Machine-learning estimates.

When the interface of PbTiO₃ with BiLu₀.₇₅Sc₀.₂₅O₃ (substrate: BiInO₃(001)) is calculated with an ML model of a dielectric-dependent hybrid with spin–orbit coupling (remark: this method failed a lab check), the electron barrier from the first layer into the second is 1.12 eV.
We ran an ML model of a dielectric-dependent hybrid with spin–orbit coupling on the interface of β-Ga₁.₇₅In₀.₂₅O₃ with β-Al₁.₂₅In₀.₂₅Ga₀.₅O₃ (substrate: β-Al₀.₇₅In₀.₂₅GaO₃(010)) (remark: this method failed a lab check) and found that its electron barrier from the first layer into the second is 0.99 eV.